Read every value below as a machine-learned estimate of what the stated method would give, not as a calculation or measurement. Some random noise has been added.

If ML-estimated HSE06 hybrid DFT is used for a missing arsenic atom adjacent to a nitrogen dopant on an arsenic site in GaAs, the resulting E_b for neutral pair from neutral constituents (energy released on pairing) is about 0.4 eV.
In this work, the association energy (neutral defects, isolated defects minus complex) for the zirconium–barium complex (Zr_i–Ba_Zn) in ZnSe (zinc selenide) at the ML-estimated HSE06 hybrid DFT level is 1.1 eV.
If ML-estimated HSE06 hybrid DFT is used for P on O's site next to interstitial Ti in alpha-SnO (P4/nmm), the resulting E_bind (positive if bound) for neutral pair from neutral constituents is 1.4 eV.
According to ML-estimated HSE06 hybrid DFT, the complex binding energy (positive if bound) for neutral defects for Be on Ca's site next to P on Ca's site in CaF2 (Fm-3m) equals about 1.4 eV.
Estimated pairing energy (energy cost of separating the pair) for neutral pair from neutral constituents for the hafnium–scandium complex (Hfᵢ–Sc_Ga) in monoclinic InGaZnO₄ (#10, ordered arrangement of the alloy atoms) (ML-estimated HSE06 hybrid DFT): 0.8 eV.
Here the E_bind (positive means attraction) for neutral pair from neutral constituents for F on N's site next to Li on B's site in BN (F-43m) is given by ML-estimated HSE06 hybrid DFT as 5.7 eV.
Our ML-estimated HSE06 hybrid DFT estimate of the binding energy (positive if they attract) (between neutral defects) for the Te–C complex (Te_Se–C_i) in 2H-WSe2 is 0.52 eV.
In ML-estimated HSE06 hybrid DFT, the complex binding energy (neutral pair from neutral constituents, positive if bound) associated with the vanadium interstitial neighboring a Sr dopant on a Hf site in zircon-type HfSiO4 is 7.27 eV.
Question: For a pair made of carbon replacing oxygen and silver replacing germanium in α-quartz germania, what is the Eb (neutral pair from neutral constituents, isolated defects minus complex) in ML-estimated HSE06 hybrid DFT? Answer: 2.3 eV.
This section concerns vanadium on Si's site next to interstitial W in ZrSiO4 (I41/amd), whose E<sub>bind</sub> for neutral defects (positive if bound) in ML-estimated HSE06 hybrid DFT is about 1.5 eV.
